Approximate values from a learned model for known or invented materials (not simulated directly).

We ran ML-r2SCAN+rVV10 on Pnma TlAgTe(100) deposited on P6₂22 niobium disilicide (0001) (remark: this method failed a lab check) and found that its work of separation is 1.21 J/m².
When P63mc KSnAs(10-10) on I-42d CuInS2(101) is calculated with ML-r2SCAN+rVV10 (remark: this method failed a lab check), the work of separation is 0.77 J/m².
When Pbam Ru₅Si₃(100) deposited on I4̄2d silver aluminum telluride (110) is calculated with ML-r2SCAN+rVV10 (remark: this method failed a lab check), the work of separation is 2.22 J/m².
We ran ML-r2SCAN+rVV10 on I4/mmm Na₄OI₂(001) deposited on P6₃mc gallium nitride (112̄0) (remark: this method failed a lab check) and found that its work of separation is 0.43 J/m².
When Pnma molybdenum trioxide (100) deposited on R3̄m RbErO₂(101̄4) is calculated with ML-r2SCAN+rVV10 (remark: this method failed a lab check), the work of separation is 0.54 J/m².
We ran ML-r2SCAN+rVV10 on Fm3̄m lead selenide (100) deposited on P3̄m1 lanthanum oxide (0001) (remark: this method failed a lab check) and found that its work of separation is 0.55 J/m².
We ran ML-r2SCAN+rVV10 on R3̄c iridium trifluoride (011̄2) deposited on F4̄3m indium antimonide (110), lattice match 2 (remark: this method failed a lab check) and found that its work of separation is 1.62 J/m².
We ran ML-r2SCAN+rVV10 on Cmc21 BaZnF4(010) on P4/mmm FePt(001) (remark: this method failed a lab check) and found that its work of separation is 0.94 J/m².
We ran ML-r2SCAN+rVV10 on Ia3̄ lutetium oxide (100) deposited on Fm3̄m barium oxide (100) (remark: this method failed a lab check) and found that its work of separation is 1.47 J/m².
We ran ML-r2SCAN+rVV10 on I4/mmm bismuth oxyselenide (112) deposited on Fm3̄m mercury polonide (110) (remark: this method failed a lab check) and found that its work of separation is 0.62 J/m².
When I41md NbAs(001) on P42/mnm GeO2(100), fit 3 is calculated with ML-r2SCAN+rVV10 (remark: this method failed a lab check), the work of separation is 3.63 J/m².
We ran ML-r2SCAN+rVV10 on I4₁md tantalum phosphide (001) deposited on Pnma lanthanum yttrium oxide (001), lattice match 4 (remark: this method failed a lab check) and found that its work of separation is 2.49 J/m².
When Fd3̄m zinc chromite (100) deposited on Imma Ca₃GeO(121), lattice match 2 is calculated with ML-r2SCAN+rVV10 (remark: this method failed a lab check), the work of separation is 2.46 J/m².
When P6₃/mmc carbon(0001) deposited on I4/mmm Sr₄As₂O(101) is calculated with ML-r2SCAN+rVV10 (remark: this method failed a lab check), the work of separation is 0.44 J/m².
When Fm3̄m lithium chloride (100) deposited on Cmc2₁ strontium bismuth tantalate (100) is calculated with ML-r2SCAN+rVV10 (remark: this method failed a lab check), the work of separation is 0.71 J/m².
We ran ML-r2SCAN+rVV10 on P4₂/mnm molybdenum dioxide (100) deposited on F4̄3m cadmium sulfide (110) (remark: this method failed a lab check) and found that its work of separation is 0.42 J/m².